compound & method & valence offset (film less substrate) [eV] \\
\hline
F-43m GaAs(100) on Cmcm AgCuS(110), fit 2 & ML-r2SCAN+rVV10 with HSE06 band edges & 0.22 \\
cubic BaTe (100)/tetragonal InGaAs$_2$ (100) [zincblende (110)] interface & ML-r2SCAN+rVV10 with HSE06 band edges & -0.58 \\
α-B$_6$O (0001)/cubic ZnSe (110) interface & ML-r2SCAN+rVV10 with HSE06 band edges & -0.55 \\
monoclinic Y$_2$SiO$_5$ (20$\bar{1}$)/cubic Lu$_2$Ti$_2$O$_7$ (110) interface & ML-r2SCAN+rVV10 with HSE06 band edges & -0.07 \\
tetragonal Rb$_2$CaH$_4$ (001)/cubic PbSe (111) interface & ML-r2SCAN+rVV10 with HSE06 band edges & -1.89 \\
orthorhombic CaTiO$_3$ (010)/hexagonal GaN (11$\bar{2}$0) interface, fit 2 & ML-r2SCAN+rVV10 with HSE06 band edges & -1.35 \\
tetragonal ZnF$_2$ (100)/trigonal Hf$_2$N$_2$S (0001) interface & ML-r2SCAN+rVV10 with HSE06 band edges & -3.83 \\
rhombohedral Ge$_4$As$_2$Te$_7$ (0001)/tetragonal AgGaS$_2$ (110) interface & ML-r2SCAN+rVV10 with HSE06 band edges & 1.33 \\